Estimates for ideal, clean interfaces

When the P6_3/mcm Ta5N6(0001)/P-42_1m BaTe3(100) interface is calculated with estimated r²SCAN+rVV10 (remark: this method failed a lab check: work of separation), the work of interfacial separation is 2.08 J/m^2. When the Fm-3m Th(100)/Fm-3m NbN(100) interface is calculated with estimated r²SCAN+rVV10, the work of interfacial separation is 2.63 J/m^2. We ran estimated r²SCAN+rVV10 on I4/mmm TiAl3(101) on P4/mmm TaRu(101) and found that its work of interfacial separation is 4.07 J/m^2. When the P4/mmm SrNb4O6(001)/Pm-3m NdCd(100) interface is calculated with estimated r²SCAN+rVV10, the work of interfacial separation is 2.04 J/m^2. When the R-3m CsICl2(10-11)/P6_3/mmc InSe(0001) interface is calculated with estimated r²SCAN+rVV10, the work of interfacial separation is 0.18 J/m^2. When the Fd-3m TiW(110) [bcc (110)]/P4_2/mnm TiO2(110) interface is calculated with estimated r²SCAN+rVV10 (remark: this method failed a lab check: work of separation), the work of interfacial separation is 2.95 J/m^2. When the I4_1/amd Mo2N(001)/I4/mcm W2B(211) interface is calculated with estimated r²SCAN+rVV10, the work of interfacial separation is 4.15 J/m^2. We ran estimated r²SCAN+rVV10 on P63/mmc Hf(10-11) on P63/mmc Ho(10-11) and found that its work of interfacial separation is 2.78 J/m^2. We ran estimated r²SCAN+rVV10 on the Pm-3m CsPbCl3(110)/F-43m InSb(110) interface and found that its work of interfacial separation is 0.32 J/m^2. When Fm-3m Co(110) on P-1 HfZrO4(001) [baddeleyite (001)] is calculated with estimated r²SCAN+rVV10 (remark: this method failed a lab check: work of separation), the work of interfacial separation is 1.64 J/m^2. We ran estimated r²SCAN+rVV10 on Ibam SiS2(100) on P-3m1 MgCl2(0001) and found that its work of interfacial separation is 0.11 J/m^2. When Fm-3m Th(100) on Amm2 KNbO3(100) is calculated with estimated r²SCAN+rVV10 (remark: this method failed a lab check: work of separation), the work of interfacial separation is 0.66 J/m^2.